# Learned estimates of DFT results for materials that may not exist (not calculations)

ML-r²SCAN+rVV10 run on a-Si-Ge-Sn (16 at.% Ge and 7 at.% Sn, balance Si) (remark: a learned potential made the glass) finished: mass density ρm = 4.01 g/cc
ML-r2SCAN meta-GGA run on amorphous Ti-Ba-Nb alloy (23 at.% Ba and 12 at.% Nb, balance Ti) (remark: a learned potential made the glass) finished: mass density ρm = 4.68 g/cc
ML-r²SCAN+rVV10 run on amorphous Sn80Ga13In7 oxide (remark: a learned potential made the glass) finished: mass density ρm = 6.48 g/cc
ML-r²SCAN+rVV10 run on amorphous Si12Ge4Te46Se38 (remark: a learned potential made the glass) finished: mass density ρm = 4.67 g/cc
ML-r2SCAN meta-GGA run on a-B-Se-Ta-W (17 at.% Se, 15 at.% Ta and 6 at.% W, balance B) (remark: a learned potential made the glass) finished: mass density ρm = 8.08 g/cc
ML-r2SCAN meta-GGA run on amorphous Fe-Co-B-Al alloy (30 at.% Co, 14 at.% B and 12 at.% Al, balance Fe) (remark: a learned potential made the glass) finished: mass density ρm = 7.15 g/cc
ML-r²SCAN+rVV10 run on amorphous Ge26Ga3Se71 (remark: a learned potential made the glass) finished: mass density ρm = 4.15 g/cc
ML-r²SCAN+rVV10 run on a-P-As-Se (36 at.% As and 26 at.% Se, balance P) (remark: a learned potential made the glass) finished: mass density ρm = 3.98 g/cc
ML-r²SCAN+rVV10 run on a-HfYTiON (21.7 at.% Hf, 14.9 at.% Y, 1.5 at.% Ti, 48.3 at.% O and 13.6 at.% N) (remark: a learned potential made the glass) finished: mass density ρm = 7.72 g/cc
ML-r²SCAN+rVV10 run on amorphous lutetium hafnium titanium oxide (Hf/(Lu+Hf+Ti) = 0.3, Ti/(Lu+Hf+Ti) = 0.29) (remark: a learned potential made the glass) finished: mass density ρm = 7.91 g/cc
ML-r²SCAN+rVV10 run on a-SiAlSrON (26.6 at.% Si, 13.1 at.% Al, 1.2 at.% Sr, 29.6 at.% O and 29.6 at.% N) (remark: a learned potential made the glass) finished: mass density ρm = 2.96 g/cc
ML-r²SCAN+rVV10 run on amorphous Si41In38Hf21 oxide (remark: a learned potential made the glass) finished: mass density ρm = 5.50 g/cc